Machine-learning estimates, not calculations

Q: What does ML-r²SCAN+rVV10 give for orthorhombic Ag3Sn(001) grown on orthorhombic WP2(010)?
A: The work per unit area to separate the interface into two free surfaces is 1.2 J/m².

Task: estimate the ML-r²SCAN+rVV10 result for hexagonal Hf(10-10) grown on tetragonal FePt(101).
Answer: work per unit area to separate the interface into two free surfaces 4.4 J/m²

Task: estimate the ML-r²SCAN+rVV10 result for hexagonal Mg(0001) grown on rhombohedral Ti8C5(0001).
Answer: work per unit area to separate the interface into two free surfaces 3.1 J/m²

Q: What does ML-r²SCAN+rVV10 give for α-Ta(110) grown on cubic BaO(100) (remark: this method failed a lab check: work of separation)?
A: The work per unit area to separate the interface into two free surfaces is 1.6 J/m².

Q: What does ML-r²SCAN+rVV10 give for Cmcm VB(010) on P-3m1 CaMg2As2(0001) (remark: this method failed a lab check: work of separation)?
A: The work per unit area to separate the interface into two free surfaces is 1.8 J/m².

Task: estimate the ML-r²SCAN+rVV10 result for P4/mmm MnPd(110) on R3c BiFeO3(11-20) (remark: this method failed a lab check: work of separation).
Answer: work per unit area to separate the interface into two free surfaces 2.1 J/m²

Task: estimate the ML-r²SCAN+rVV10 result for hexagonal AlB2(0001) grown on antifluorite Be2C(111) (remark: this method failed a lab check: work of separation).
Answer: work per unit area to separate the interface into two free surfaces 1.7 J/m²

Q: What does ML-r²SCAN+rVV10 give for hexagonal Co(10-10) grown on cubic TiPtSn(110) (remark: this method failed a lab check: work of separation)?
A: The work per unit area to separate the interface into two free surfaces is 3.4 J/m².